Approximate values: calculated results with some random noise added.

Turning to Mg on Ga's site next to N on As's site in zinc-blende GaAs (F-43m), the approximate HSE06 binding energy (positive if they attract) (between neutral defects) amounts to about 0.68 eV.
Property: binding energy (positive if they attract) (between neutral defects); system: the Hf-Zr pair (Hf_Y–Zr_Y) in cubic Y2O3; approximate HSE06 value: 0.10 eV.
The entry for C on Si's site next to Sn on Si's site in diamond cubic Si (Fd-3m) records the approximate HSE06 binding energy (positive if they attract) (between neutral defects) as about 0.14 eV.
Next is P on C's site next to Ti on Si's site in 4H-SiC (P63mc), where approximate HSE06 puts the binding energy (positive if they attract) (between neutral defects) at about 1.38 eV.
Method: approximate HSE06; property: binding energy (positive if they attract) (between neutral defects); structure: the Li-S pair (Li_Ga–S_N) in wurtzite GaN (P63mc); value: about 4.18 eV.
Density functional theory with approximate HSE06 puts the binding energy (positive if they attract) (between neutral defects) for the F-Sn pair (F_O–Sn_Si) in low quartz (SiO2) (remark: the host may rearrange around F_O(0)) at 2.37 eV.
